Approximate values from a learned model for materials that may not exist (not calculations):

Calculations on the Ag₂HfTiO₅(21-1) surface [P-1, no. 2] with ML-DFT-r2SCAN yield an ionization energy of 5.9 eV.
Calculations on the PbAsS₃F(100) surface [P2₁/c, no. 14] with ML-r2SCAN+rVV10 yield an ionization energy of 6.3 eV.
Calculations on the Na₂HgSnSe₄(112) surface [I-4, no. 82] with ML-DFT-r2SCAN yield an ionization energy of 5.6 eV.
With ML-r2SCAN+rVV10, we obtain for the (11-20) surface of Ba2EuB6O12 [R-3] an ionization energy of 2.1 eV.
Calculations on the Fr₂KCoF₆(111) surface [Fm-3m, no. 225] with ML-DFT-r2SCAN yield an ionization energy of 4.3 eV.
Calculations on the Ga₂Te₃(001) surface [I-42d, no. 122] with ML-DFT-r2SCAN yield an ionization energy of 5.2 eV.
Calculations on the Ag₂AlGaTe₂Se₂(010) surface [Pc, no. 7] with ML-DFT-r2SCAN yield an ionization energy of 5.6 eV.
With ML-r2SCAN+rVV10, we obtain for the C₈H₅BrN₄(10-1) surface [P2₁/c, no. 14] an ionization energy of 6.0 eV.
Calculations on the V₂GaFeO₈(010) surface [Pban, no. 50] with ML-DFT-r2SCAN yield an ionization energy of 7.9 eV.
With ML-DFT-r2SCAN, we obtain for the NpCaScRhO₆(001) surface [P2₁, no. 4] an ionization energy of 3.5 eV.
Calculations on the YCuSnS₃(031) surface [Ama2, no. 40] with ML-r2SCAN+D4 yield an ionization energy of 5.0 eV.
With ML-r2SCAN+rVV10, we obtain for the (010) surface of Co2As2TeSe [P21] an ionization energy of 5.1 eV.